Machine-learning estimates, not calculations

When the chalcopyrite CuBS₂(101)/rock-salt TbN(100) interface is calculated with ML-r2SCAN+rVV10, the work of separation is 1.24 J/m².

When the cubic ZrB₁₂(111)/cubic LaRu₂(111) interface is calculated with ML-r2SCAN+rVV10, the work of separation is 4.53 J/m².

We ran ML-r2SCAN+rVV10 on the cubic ZrRh₃(100)/tetragonal BaWO₄(001) interface (remark: this method failed a lab check: work of separation) and found that its work of separation is 1.57 J/m².

When the hexagonal Zr(10-11)/fcc Al(111) interface is calculated with ML-r2SCAN+rVV10, the work of separation is 3.08 J/m².

We ran ML-r2SCAN+rVV10 on the hcp Er(0001)/rhombohedral RbPrSe₂(10-14) interface (remark: this method failed a lab check: work of separation) and found that its work of separation is 1.09 J/m².

When the cubic Ir(111)/orthorhombic Sb₂Se₃(100) interface is calculated with ML-r2SCAN+rVV10 (remark: this method failed a lab check: work of separation), the work of separation is 1.88 J/m².

When the tetragonal Nb₄O₅(100)/cubic ScAuSn(100) interface is calculated with ML-r2SCAN+rVV10 (remark: this method failed a lab check: work of separation), the work of separation is 2.35 J/m².

When the rhombohedral Zr₃O(10-11)/oP₁₀-CrB₄(100) interface is calculated with ML-r2SCAN+rVV10, the work of separation is 5.71 J/m².

When the tetragonal MnAl(001)/TiSi₂(111) (Fddd) interface is calculated with ML-r2SCAN+rVV10, the work of separation is 3.34 J/m².

When the cubic ScNiBi(100)/cubic GaSb(100) interface is calculated with ML-r2SCAN+rVV10, the work of separation is 1.85 J/m².

We ran ML-r2SCAN+rVV10 on the cubic V₃Ge(110)/cubic ZnSe(110) interface (remark: this method failed a lab check: work of separation) and found that its work of separation is 2.61 J/m².

We ran ML-r2SCAN+rVV10 on P6/mmm YCu5(10-10) on Fm-3m Cu(110) and found that its work of separation is 3.05 J/m².

We ran ML-r2SCAN+rVV10 on Li(110) on TaSi2(10−11) (C40 structure) (remark: this method has passed no lab check, and failed one on pairs that react) and found that its work of separation is 1.99 J/m².

When I4/mcm Ta2Si(101) on Fm-3m Ni(111) is calculated with ML-r2SCAN+rVV10, the work of separation is 4.28 J/m².

We ran ML-r2SCAN+rVV10 on C2/c SnNb2O6(001) on P42/mnm SnO2(101) and found that its work of separation is 1.7 J/m².

When the cubic GaP(111)B/TiO₂(100) (P4₂/mnm) interface is calculated with ML-r2SCAN+rVV10, the work of separation is 0.57 J/m².

We ran ML-r2SCAN+rVV10 on La(111) on BaWO4(001) (scheelite structure) (remark: this method failed a lab check: a work of adhesion's change between two substrates) and found that its work of separation is 0.93 J/m².

We ran ML-r2SCAN+rVV10 on the monoclinic Ni₅Ge₃(100)/rhombohedral RbDyO₂(0001) interface (remark: this method failed a lab check: work of separation) and found that its work of separation is 0.63 J/m².

We ran ML-r2SCAN+rVV10 on the cubic Ca₃SnO(110)/cubic SnF₃(110) interface and found that its work of separation is 2.21 J/m².

When the rhombohedral MoB₂(10-14)/SnSe(010) (Cmcm) interface is calculated with ML-r2SCAN+rVV10 (remark: this method failed a lab check: work of separation), the work of separation is 1.03 J/m².

We ran ML-r2SCAN+rVV10 on the hexagonal SrP(10-10)/trigonal CaI₂(0001) interface and found that its work of separation is 0.27 J/m².

We ran ML-r2SCAN+rVV10 on the orthorhombic AgCuS(001)/cubic ZnSe(111)A interface and found that its work of separation is 1.51 J/m².

We ran ML-r2SCAN+rVV10 on the fcc Pd(110)/ilmenite-type CaSnO₃(10-14) interface (remark: this method failed a lab check: work of separation) and found that its work of separation is 1.53 J/m².

When the hexagonal WC(11-20)/β-W(100) interface is calculated with ML-r2SCAN+rVV10, the work of separation is 5.99 J/m².